Read every value below as a machine-learned estimate of what the stated method would give, not as a calculation or measurement. Some random noise has been added.

Turning to the complex formed by sodium incorporated on the silicon sublattice and indium incorporated on the silicon sublattice (NaSi–InSi) in zinc blende SiGe (ordered alloy), the estimated HSE06 pair binding energy (neutral pair from neutral constituents, positive means attraction) amounts to 0.6 eV.
If estimated HSE06 is used for an interstitial C atom added to the vacancy-dopant cluster Ge3V in diamond cubic Si (Fd-3m), the resulting interstitial detachment energy (cost of moving the added interstitial far from the cluster, all species neutral) is about 5.47 eV.
Turning to an interstitial Sc atom next to Cu at the Si position (Sc(i)–Cu(Si)) in zinc-blende SiGe (alloy in an ordered configuration), the estimated HSE06 Eb (neutral defects, positive if bound) amounts to 2.2 eV.
The entry for a vacancy whose nearest neighbours include one Se and two As in Si records the estimated HSE06 total binding energy (fully separated minus clustered, neutral charge states throughout) as 6.0 eV.
Checked the estimated HSE06 interstitial trapping energy for a single Mo interstitial held at the vacancy-dopant cluster C3V in diamond cubic Si (Fd-3m) (remark: all defects neutral) and got about 3.17 eV.
The estimated HSE06 number for the binding energy of the complex (neutral defects, energy released on pairing) of the Sc–N complex (Sc_i–N_i) in Si is 2.50 eV.
The interstitial trapping energy for Ge containing Ta at an interstitial site attached to a vacancy with one As on neighbouring lattice sites (remark: all defects neutral), according to estimated HSE06, is 3.4 eV.
According to estimated HSE06, the binding energy of the complex for neutral defects (energy cost of separating the pair) for Ru_i-Cd_Si in Si-I equals 1.74 eV.
Within the estimated HSE06 approximation, the association energy (neutral pair from neutral constituents, energy released on pairing) for Ca on Ge's site next to Pd on Ge's site in zinc-blende SiGe (F-43m, an ordered alloy) takes the value 0.8 eV.
Estimated binding energy Eb (neutral defects, positive = bound) for Cd on Si's site next to interstitial Mo in diamond cubic Si (Fd-3m) (estimated HSE06): 2.1 eV.
The estimated HSE06 functional places the total binding energy for a single Sn3TeV defect in diamond-cubic Ge (Fd-3m) (remark: all defects neutral) at 3.9 eV.
System: a bismuth-for-germanium substitution next to a zinc-for-germanium substitution in zinc blende SiGe (F4̄3m, chemically ordered alloy); functional: estimated HSE06; association energy (energy cost of separating the pair) for neutral defects: 1.53 eV.
The estimated HSE06 value of the interstitial trapping energy for Pt at an interstitial site attached to a dopant-vacancy complex of composition C3V in diamond cubic Si (Fd3̄m, No. 227) (remark: all defects neutral) is about 3.3 eV.
